We used a machine-learned model to estimate what the named method would give for every value below; these are not calculations or measurements. Some random noise has been added.

Density functional theory with ML-predicted DFT (r2SCAN) puts the segregation energy (energy change on moving the dopant from inside the semiconductor to its most stable interface site) for an interface between ZrSi and Si(110) containing sulfur on the Si sublattice (remark: an idealized interface) at -2.3 eV.
This section concerns an extra manganese atom between lattice sites at the buried interface of Cr3Ge-covered Ge(111) (remark: an idealized interface), whose segregation energy (best interface site versus semiconductor bulk, negative values favour pile-up) in ML-predicted DFT (r2SCAN) is -3.4 eV.
Next is the Ni3Ge/Ge(111) interface with one zinc atom in an interstitial position (remark: an idealized interface), where ML-predicted DFT (r2SCAN) puts the segregation energy per dopant atom at -2.2 eV.
Next is a substitutional indium atom at the junction of Ta (bcc) and Si(110) (remark: an idealized interface), where ML-predicted DFT (r2SCAN) puts the best-site segregation energy (interface minus semiconductor interior) at about -0.9 eV.
With ML-predicted DFT (r2SCAN), the interfacial segregation energy (energy at the preferred interface site, taking the semiconductor interior as zero) for one carbon atom in place of a host Si atom at the junction of YSi and SiGe(110) (remark: an idealized interface) is 0.56 eV.
For gallium on the Ge sublattice at the plane of contact between Hf2Ni and Ge(100) (remark: an idealized interface), we find the ML-predicted DFT (r2SCAN) segregation energy (energy change on moving the dopant from inside the semiconductor to its most stable interface site) to be -1.0 eV.
Evaluating the interface segregation energy (referenced to the dopant inside the semiconductor, negative if the best interface site attracts it) for an extra palladium atom between lattice sites where Cr meets SiGe(110) (remark: an idealized interface) with ML-predicted DFT (r2SCAN) gives -2.0 eV.
Estimated bulk-to-interface transfer energy (dopant energy at the best interface site minus that in the semiconductor) for a substitutional tellurium atom placed at the Os-on-Ge(100) interface (remark: an idealized interface) (ML-predicted DFT (r2SCAN)): -1.9 eV.
Q: What is the ML-predicted DFT (r2SCAN) energy of segregation (dopant at the optimal interface site minus dopant in the semiconductor) for an interface between Zr2Si and Ge(100) containing substitutional selenium (remark: an idealized interface)? A: -2.7 eV.
Within ML-predicted DFT (r2SCAN), the interfacial segregation energy (energy at the preferred interface site, taking the semiconductor interior as zero) for interstitial scandium at the plane of contact between Y2In and SiGe(100) (remark: an idealized interface) comes to -3.61 eV.
